Estimates, from a fitted model

For each compound: ML-estimated band gap [eV]; ML-estimated thermal conductivity [W/(m K)]
Rb$_{0.1}$Cs$_{0.9}$SbS$_{6}$ 2.3 0.77
KZnSeClO$_{4}$ (No. 15) 4.8 1.35
Al$_{0.85}$Ga$_{0.15}$AsH$_{4}$O$_{6}$ 5.7 2.13
K$_{2}$CdGeTe$_{4}$ 1.4 0.67
lanthanum zirconium selenide La$_{2}$ZrSe$_{5}$ (No. 62) 1.2 1.15
Sr2BN2Br0.2Cl0.8 3.7 2.61
Cs$_{2}$Te$_{8}$Ir 0.69 0.65
As$_{2}$BaO$_{8}$S 5.2 2.00